| compound | space group | functional | estimated band gap with SOC [eV] |
|---|---|---|---|
| Y2Nb3Si4 | P21/c | ML-r2SCAN meta-GGA | 0.00 |
| LaNiO2Cl | P21/m | ML-r2SCAN meta-GGA | 2.13 |
| Mg3Zn2SSe4 | Imm2 | ML-HSE06 hybrid DFT | 3.08 |
| SiTlZrSe3 | P21/m | ML-HSE06 hybrid DFT | 0.70 |
| La2GaSn6 | Amm2 | ML-r2SCAN meta-GGA | 0.00 |
| K3Sc7TlF27 | P-1 | ML-r²SCAN+rVV10 | 4.77 |
| Cs5As3O12 | P63/m | ML-r2SCAN meta-GGA | 2.52 |
| ZnTa2(As2O7)3 | P21/c | ML-HSE06 hybrid DFT | 4.87 |
| C3H6As2O4 | P21/c | ML-HSE06 hybrid DFT | 5.78 |
| Hf4NbNi2PdPt12 | C2/m | ML-r2SCAN meta-GGA | 0.00 |
| TaMgVO6 | P-31c | ML-HSE06 hybrid DFT | 3.01 |
| Cd2OS | I-42d | ML-HSE06 hybrid DFT | 1.31 |
| RhPd2Pt2 | R-3m | ML-r2SCAN meta-GGA | 0.00 |
| AuPtAs2 | P-6m2 | ML-r2SCAN meta-GGA | 0.00 |
| V2FeIr | P-4m2 | ML-r2SCAN meta-GGA | 0.00 |
| ScPS4 | P21/c | ML-HSE06 hybrid DFT | 2.81 |
| Y3Nb3Cu2Ni2Pt2 | C2/m | ML-r2SCAN meta-GGA | 0.00 |
| LiCr5S8 | P4/ncc | ML-HSEsol | 1.59 |
| In5Te5As6Ir3Se24 | P1 | ML-HSE06 hybrid DFT | 1.29 |
| CdPtI6 | P-31c | ML-r²SCAN+U | 1.04 |
| Pb3Mn2V3O12F | P63/m | ML-HSE06 hybrid DFT | 3.32 |
| Ta4GeSbP2 | P-6m2 | ML-r2SCAN meta-GGA | 0.00 |
| Ti2Al | P63/mmc | ML-r2SCAN meta-GGA | 0.00 |
| BaRhZnIn | R3m | ML-r2SCAN meta-GGA | 0.00 |
| Rb3Se2SbO6 | C2/m | ML-r2SCAN meta-GGA | 3.20 |
| C7H8N4P | Imm2 | ML-HSE06 hybrid DFT | 3.64 |
| Na3Rh8Sb | R3m | ML-r2SCAN meta-GGA | 0.00 |
| BaSrCu4N4 | I-4m2 | ML-HSEsol | 0.93 |
| SrAg2ZrSe4 | I222 | ML-HSE06 hybrid DFT | 0.94 |
| K2LiNbSe4 | I-42m | ML-HSE06 hybrid DFT | 2.26 |
| Na2PbBr6 | Fm-3m | ML-HSE06 hybrid DFT | 1.22 |
| CaPt4Ge12 | Im-3 | ML-r2SCAN meta-GGA | 0.00 |